Estimated by a model fitted to DFT

crystal  symmetry  case  theory  result
hexagonal GaN  -  one O atom in an interstitial position adjacent to a single H interstitial  ML-predicted HSE06  neutral complex dissociation energy 1.61 eV
zinc-blende GaAs  -  nearest-neighbour pair of a single Nb atom replacing Ga and one F atom in an interstitial position  ML-HSE06  complex binding energy with E_F at the valence band's top 0.45 eV
monoclinic ZrO2  -  Mn interstitial beside an extra, interstitial Cl atom  ML-predicted HSE06  binding energy (positive if they attract) (between neutral defects) 0.61 eV
cubic Y2O3  Ia-3  N at an interstitial site in the first coordination shell of an extra Fe atom between lattice sites  ML-predicted HSE06  charge-neutral pair binding energy 2.06 eV
4H-SiC  -  substitutional Sn on the Si site with O on the C sublattice as its nearest neighbour  surrogate HSE06  neutral-state association energy 1.14 eV
rhombohedral LaAlO3  R-3c  Ta substituting for La paired with a H_i interstitial  estimated HSE06  binding energy for all-neutral constituents 2.46 eV
wurtzite AlN  P63mc  Cd_Al-Mg_Al complex  ML-predicted HSE06  binding energy (positive if they attract) (Cd_Al(-1) + Mg_Al(-1) → Cd_Al–Mg_Al(-2)) -0.6 eV
corundum (Al2O3)  -  Li-on-Al substitution and the N_O substitutional defect side by side  ML-estimated HSE06  complex binding energy with E_F at mid-gap -1.01 eV
bixbyite In2O3  Ia-3  interstitial sodium next to an oxygen interstitial  estimated HSE06  binding energy (attraction positive) for Na_i(+1) + O_i(-2) → Na_i–O_i(-1) 1.2 eV
α-quartz SiO2  -  complex of a Na interstitial and an O interstitial  ML-HSE06  pair binding energy for a Fermi level at the valence band's top -0.89 eV
zinc-blende BAs  -  nearest-neighbour pair of the Cl-on-As substitution and the Be_B substitutional defect  surrogate HSE06  binding energy with pair and constituents neutral 2.61 eV
h-BN  -  boron vacancy beside molybdenum substituting for boron  ML-predicted HSE06  binding energy (positive if they attract) (between neutral defects) 5.24 eV